Wherever a method is named below, the value is a machine-learned estimate of what it would give, not a calculation or measurement. Some random noise has been added.

As for a complex of Co at the Si position and an interstitial Ag atom (Co(Si)–Ag(i)) in 4H-SiC, the pair binding energy (energy released on pairing) for neutral defects with ML-HSE comes out at about 4.92 eV.
Property: incremental interstitial binding energy; system: the O_i defect trapped by a vacancy with three Zn on neighbouring lattice sites in diamond-cubic Ge (Fd3̄m) (remark: all defects neutral); ML-HSE value: 2.6 eV.
The table lists the ML-r²SCAN+rVV10 relaxed interfacial work of separation for Al (001) on orthorhombic perovskite-type LaScO<sub>3</sub> (100) with nitrogen at a coverage of 0.58 ML between them (remark: this method failed a lab check: a work of adhesion's change between two substrates) as about 2.29 J m⁻².
The ML-HSE value of the binding energy Eb (neutral defects, positive if bound) for a pair made of an O interstitial and a Ga-for-Si substitution in zincblende SiGe (alloy in an ordered configuration) is 0.7 eV.
The work of separation obtained with ML-r²SCAN+rVV10 for the Ag (111)/orthorhombic perovskite-type LaInO<sub>3</sub> (010) interface after the addition of sulfur at an areal density of 8.8 nm^-2 (remark: this method failed a lab check: a work of adhesion's change between two substrates) is 1.06 J m⁻².
We consider a Nb_i-O_C pair in 4H-silicon carbide, for which the ML-HSE association energy for neutral pair from neutral constituents (isolated defects minus complex) is 2.4 eV.
For the Ag_{Si}–Mo_{Si} complex in 3C-SiC, we find the ML-HSE binding energy (positive if they attract) (between neutral defects) to be 1.0 eV.
The ML-r²SCAN+rVV10 data give the relaxed interfacial work of separation for an interface holding a sheet density of 6.7e14 magnesium atoms per cm² between Ta (110) and C-terminated antiperovskite-type Ti<sub>3</sub>AlC (111) (remark: this method has passed no lab check, and failed one on pairs that react) as 2.27 J m⁻².
The ML-r²SCAN functional places the segregation energy (dopant energy at the best interface site minus that inside the semiconductor) for the CaSi (CrB type)/Ge (110) interface with substitutional selenium on the Ge site (remark: an idealized interface) at -2.08 eV.
